# ML estimates for real and hypothetical materials (not simulated directly)

With ML-r2SCAN+rVV10 shifted to the HSE06 gap, we obtain for C13Li7ClN2O2 (P-1) a coefficient of direct absorption for 589 nm light of 0.5 per μm.
With ML-r2SCAN+rVV10 shifted to the HSE06 gap, we obtain for Cs2PdI2Br4 (I4/mmm) a coefficient of direct absorption for 589 nm light of 41.2 per μm.
Calculations on Zn3InBP3N9 (P63/m) with ML-r2SCAN shifted to the HSE06 gap yield a coefficient of direct absorption for 589 nm light of 0.0 per μm.
Calculations on C12H15Br3 (Pmmn) with ML-r2SCAN shifted to the HSE06 gap+SOC yield a coefficient of direct absorption for 589 nm light of 0.0 per μm.
Calculations on K2Ta2As4Se3S13 (P-1) with ML-r2SCAN+rVV10 shifted to the HSE06 gap yield a coefficient of direct absorption for 589 nm light of 0.1 per μm.
Calculations on Ba3TeO4I2 (Amm2) with ML-r2SCAN shifted to the HSE06 gap yield a coefficient of direct absorption for 589 nm light of 0.0 per μm.
Calculations on LaSnF5 (C2/c) with ML-r2SCAN shifted to the HSE06 gap+SOC yield a coefficient of direct absorption for 589 nm light of 0.0 per μm.
With ML-r2SCAN+rVV10 shifted to the HSE06 gap, we obtain for K6Li4Po3H10Se2 (C2) a coefficient of direct absorption for 589 nm light of 0.0 per μm.
Calculations on As5Pb10I3Br2O20 (P21/c) with ML-r2SCAN shifted to the HSE06 gap+SOC yield a coefficient of direct absorption for 589 nm light of 0.0 per μm.
With ML-r2SCAN+rVV10 shifted to the HSE06 gap, we obtain for Ba9EuGe2Te7 (P2/m) a coefficient of direct absorption for 589 nm light of 11.8 per μm.
With ML-r2SCAN shifted to the HSE06 gap, we obtain for Y2Au5F21 (P2/c) a coefficient of direct absorption for 589 nm light of 0.0 per μm.
With ML-r2SCAN+U shifted to the HSE06 gap, we obtain for CaSe3O9 (Cc) a coefficient of direct absorption for 589 nm light of 0.0 per μm.
With ML-r2SCAN shifted to the HSE06 gap, we obtain for GaSi2C4P (I-42m) a coefficient of direct absorption for 589 nm light of 0.0 per μm.
Calculations on K2Ga2O(OH)6 (Aea2) with ML-r2SCAN shifted to the HSE06 gap yield a coefficient of direct absorption for 589 nm light of 0.0 per μm.
With ML-r2SCAN+rVV10 shifted to the HSE06 gap, we obtain for TiSn6O8 (I-4) a coefficient of direct absorption for 589 nm light of 0.0 per μm.
With ML-r2SCAN+U shifted to the HSE06 gap, we obtain for Cs12Ti2Fe6Sb3Ru3O34 (I4) a coefficient of direct absorption for 589 nm light of 0.0 per μm.
Calculations on C11H12Br4CuN2 (C2/c) with ML-r2SCAN+rVV10 shifted to the HSE06 gap yield a coefficient of direct absorption for 589 nm light of 0.0 per μm.
Calculations on K5HfAs3 (P21/c) with ML-r2SCAN shifted to the HSE06 gap yield a coefficient of direct absorption for 589 nm light of 4.3 per μm.
With ML-r2SCAN shifted to the HSE06 gap, we obtain for Ba2CaNpO6 (P21/c) a coefficient of direct absorption for 589 nm light of 0.0 per μm.
With ML-r2SCAN shifted to the HSE06 gap, we obtain for K7La7H7C25N29 (R-3m) a coefficient of direct absorption for 589 nm light of 0.0 per μm.
Calculations on Nd4GaSbS9 (Aea2) with ML-r2SCAN shifted to the HSE06 gap yield a coefficient of direct absorption for 589 nm light of 0.0 per μm.
With ML-r2SCAN shifted to the HSE06 gap, we obtain for EuLu2F8 (C2/m) a coefficient of direct absorption for 589 nm light of 0.0 per μm.
Calculations on EuPbF7 (P21/c) with ML-r2SCAN shifted to the HSE06 gap yield a coefficient of direct absorption for 589 nm light of 0.0 per μm.
Calculations on Li2TaSbO6 (P4mm) with ML-r2SCAN shifted to the HSE06 gap yield a coefficient of direct absorption for 589 nm light of 0.0 per μm.
Calculations on Cs4Pa3TaO12 (P1) with ML-r2SCAN shifted to the HSE06 gap yield a coefficient of direct absorption for 589 nm light of 0.0 per μm.
Calculations on Bi2NiGaO6 (R3) with ML-r2SCAN+U shifted to the HSE06 gap yield a coefficient of direct absorption for 589 nm light of 15.5 per μm.
Calculations on CrAsBr6 (R-3) with ML-r2SCAN+U shifted to the HSE06 gap yield a coefficient of direct absorption for 589 nm light of 0.0 per μm.
Calculations on Sr2Cu2TeSeF2 (P21/m) with ML-r2SCAN shifted to the HSE06 gap yield a coefficient of direct absorption for 589 nm light of 0.0 per μm.
With ML-r2SCAN+U shifted to the HSE06 gap, we obtain for Fe2Al2O5 (P-1) a coefficient of direct absorption for 589 nm light of 0.0 per μm.
Calculations on LiH2C5O4 (P-1) with ML-r2SCAN shifted to the HSE06 gap yield a coefficient of direct absorption for 589 nm light of 0.0 per μm.
With ML-r2SCAN+rVV10 shifted to the HSE06 gap, we obtain for C11H10Hf2O5 (P-1) a coefficient of direct absorption for 589 nm light of 0.0 per μm.
With ML-r2SCAN shifted to the HSE06 gap+SOC, we obtain for TlSr2IO6 (R3) a coefficient of direct absorption for 589 nm light of 0.0 per μm.